Properties predicted by machine learning for known or invented materials (not simulated directly):

When InPd2Tb2 (No. 65) is calculated with ML-r2SCAN, the C33 is 119 GPa.
When Sr2FeAl3O8 (P21) is calculated with ML-r²SCAN+U, the C33 is 133 GPa.
We ran ML-r2SCAN on VMgPt2Ga2 (P-3m1) and found that its C33 is 175 GPa.
We ran ML-r2SCAN on InZnDy (No. 194) and found that its C33 is 91 GPa.